Estimates, from a fitted model

# ML-estimated static dielectric constant; ML-estimated Debye temperature [K]; ML-estimated formation enthalpy [eV/atom]; ML-estimated compression modulus [GPa]
Cs3Ag4Br6Cl is 8, 121, -1.25, 18.7
Sr2ZnSe3 is 12, 240, -1.79, 46.9
Na3InP2S8 (#11) is 9, 233, -0.86, 22.9
Ca2As2O7 is 9, 461, -2.37, 92
Sr3Sb2O8 is 15, 384, -2.54, 100
K2Pr3Gd3O10 is 21, 357, -3.39, 96
PrHfI7 is 9, 112, -1.31, 13.2
NaAg3(IrO3)2 is 11, 245, -0.74, 121
LiAlSeO4 is 7.0, 426, -2.19, 47.5
Zr0.08Mn0.92PbO3 is 76, 317, -1.70, 88
Ce2Br6O19 is 9, 241, -0.67, 30.0
Sr2Sn(GeO4)2 is 12, 388, -2.49, 93
Na3LaB2Te6 is 12, 154, -0.71, 21.5
KP3 (I4/mcm) is 9, 241, -0.31, 14.9
Mg0.97Cu0.03N2O6 (C2/m) is 4.3, 327, -0.94, 22.6
EuTaSnS6 is 20, 230, -1.18, 45.6
MgGeP2 is 11, 400, -0.41, 71
Ni2Mo2O7 is 11, 437, -1.75, 143
LiSnBrO5 is 9, 324, -1.05, 42.0
MnP2 is 27, 709, -0.46, 137
Ce0.91La0.09O1.885 is 24, 448, -3.80, 192
Sr4Mn2MgS9 (#150) is 13, 284, -1.69, 53
Pb2Sc0.4Nb1.6O6 is 110, 313, -2.37, 90
Cs2BiAsWO8 is 18, 216, -1.93, 39.5
DyGaCoO4 is 13, 463, -2.59, 164
CaTi2EuO6 is 130, 562, -3.46, 176
K2PH3C2O7 (#62) is 4.8, 311, -1.72, 21.2
Ba3NaAs3O11 is 10, 330, -2.41, 62
Ce2CuNiO6 (#14) is 22, 403, -2.60, 161
Nb(AsF6)F2 is 7.7, 199, -2.67, 11.1
La4Hf3O12 is 24, 430, -3.88, 163
BaCuO2 is 14, 326, -1.87, 85